Compound & Space group & System & Method & Remark & Result \\
\hline
P$\bar{3}$m1 praseodymium(III) oxide (0001) with a F$\bar{4}$3m zinc telluride (111)B overlayer & - & - & ML-r2SCAN+rVV10 & this method failed a lab check & separation work 0.77 J m-2 \\
amorphous cobalt-iron-niobium-tantalum alloy (61 at.% Co, 20 at.% Fe, 12 at.% Nb and 7 at.% Ta) & - & - & ML-r2SCAN & a learned potential made the glass; the modulus is about 15% above a fully relaxed glass's & Young's modulus of elasticity 159 GPa \\
tin(100)/rutile-type iridium oxide (110) & - & - & ML-r2SCAN+rVV10 & this method failed a lab check & ideal work of separation (W$_{sep}$) 2.27 J m-2 \\
amorphous antimony-selenium (11 at.% Sb and 89 at.% Se) & - & - & ML-r2SCAN+D3 & a learned potential made the glass & energy of formation (E$_{form}$) 0.05 eV per atom \\
amorphous B71C22N7 at 2.463 g/cm³ & - & - & ML-r2SCAN+rVV10 & a learned potential made the glass & Young's modulus of elasticity 353 GPa \\
ThAg$_{3}$Te$_{3}$ & R$\bar{3}$ & - & ML-r2SCAN & - & low-frequency dielectric constant 18.6 \\
NaNb2Sn6As8 & R-3 & - & ML-r2SCAN & - & formation energy from the elements -0.20 eV per atom \\
a-Sr$_{17.9}$P$_{14.8}$Mg$_{6.2}$O$_{61.1}$ & - & - & ML-r2SCAN & a learned potential made the glass & total dielectric constant (electronic + ionic) 9.3 \\
CaB$_{2}$TeO$_{6}$ & P$\bar{3}$1c & O$_{\mathrm{i}}$ & ML-r2SCAN with HSE06 band edges & further charges may be stable & (+/0) thermodynamic transition level above the valence band edge 0.66 eV \\
ordered CdSe$_{0.2}$S$_{0.8}$ & R3m & Au$_{\mathrm{Cd}}$ & ML-HSE06 & further charges may be stable & (+/0) thermodynamic transition level above the valence band edge 0.11 eV \\
AlP & F-43m & Mg on Al's site & an ML model of the study of a defect (r2SCAN, against HSE06's band edges) & further charges may be stable & E$_{f}$(defect) at E$_{F}$ = (E$_{V}$ + E$_{C}$)/2 for the most favorable chemical potentials 0.84 eV \\
Ag$_{3}$TeP & P$\bar{1}$ & - & ML-r2SCAN+rVV10 & - & formation energy from the elements 0.05 eV per atom \\
BaGeV$_{2}$O$_{8}$ & P$\bar{3}$m1 & Ge–V antisite pair, charge: 0 & ML-r2SCAN & - & antisite pair formation energy (nearby sites) 1.80 eV \\
ordered Rb$_{0.5}$Li$_{0.5}$AgCl$_{2}$ & I222 & - & ML-r2SCAN+rVV10 & - & hole eff. mass 0.82 mₑ \\
bilayer Nb2O5 & - & - & ML-r2SCAN+rVV10 & this method failed a lab check & interfacial work of separation 0.435 J m-2 \\
Mn8Cr32Pt3F & C2/m & - & ML-r2SCAN & - & formation energy from the elements -0.06 eV per atom \\